Machine-learning estimates, not calculations

crystal & case & theory & binding energy (Nb$_{B}^{0}$ + Mn$_{i}^{0}$ ⇌ (Nb$_{B}$–Mn$_{i}$)$^{0}$, positive = bound) [eV] \\
\hline
h-boron nitride & Nb at the B position complexed with the Mn interstitial & estimated HSE06 & 2.62 \\